Estimates from a network trained on simulations for possibly hypothetical materials (not calculations)

Calculations on a film of RbMnF3(100) on TiC(100) with ML-r2SCAN+rVV10 (remark: this method failed a lab check) yield a W_sep of 1.27 J m⁻².

With ML-r2SCAN+rVV10, we obtain for Pa-3 MgSe2(100) on P63mc BeO(11-20) (remark: this method failed a lab check) a W_sep of 0.39 J m⁻².

Calculations on a film of Rh(111) on NdScO3(001) with ML-r2SCAN+rVV10 (remark: this method failed a lab check) yield a W_sep of 1.88 J m⁻².

With ML-r2SCAN+rVV10, we obtain for a film of Pd4Se(001) on PrBr3(10-10) (remark: this method failed a lab check) a W_sep of 0.81 J m⁻².

With ML-r2SCAN+rVV10, we obtain for a film of Fe4N(111) on NaF(100) (remark: this method failed a lab check) a W_sep of 0.53 J m⁻².

With ML-r2SCAN+rVV10, we obtain for F-43m CdTe(110) on Pnma SrCaSi(001), fit 2 (remark: this method failed a lab check) a W_sep of 1.12 J m⁻².

With ML-r2SCAN+rVV10, we obtain for P-4m2 AlInP2(100) [zincblende (110)] on Fd-3m ZnGa2O4(110) (remark: this method failed a lab check) a W_sep of 1.85 J m⁻².

Calculations on a film of SiGe(110) on Cu2SiSe3(010) with ML-r2SCAN+rVV10 (remark: this method failed a lab check) yield a W_sep of 1.91 J m⁻².

With ML-r2SCAN+rVV10, we obtain for Fd-3m ZnRh2O4(110) on Pm-3m HoRh(111) (remark: this method failed a lab check) a W_sep of 4.49 J m⁻².

Calculations on a film of Sb2S3(100) on rhombohedral Al2O3(11-23) with ML-r2SCAN+rVV10 (remark: this method failed a lab check) yield a W_sep of 0.62 J m⁻².

Calculations on a film of KCl(100) on ErAs(100) with ML-r2SCAN+rVV10 (remark: this method failed a lab check) yield a W_sep of 0.45 J m⁻².

With ML-r2SCAN+rVV10, we obtain for a film of SrO2(001) on Ca3WO6(001) (remark: this method failed a lab check) a W_sep of 0.86 J m⁻².

Calculations on Fm-3m BaO(100) on P3221 SiO2(01-11), fit 3 with ML-r2SCAN+rVV10 (remark: this method failed a lab check) yield a W_sep of 1.87 J m⁻².

Calculations on P63mc CdSe(0001)A on P21/c As2Se3(010) with ML-r2SCAN+rVV10 (remark: this method failed a lab check) yield a W_sep of 0.35 J m⁻².

With ML-r2SCAN+rVV10, we obtain for a film of Na(100) on Y2Ge2O7(100) (remark: this method failed a lab check) a W_sep of 1.43 J m⁻².

With ML-r2SCAN+rVV10, we obtain for a film of BaS(100) on SrTiO3(110) (remark: this method failed a lab check) a W_sep of 0.56 J m⁻².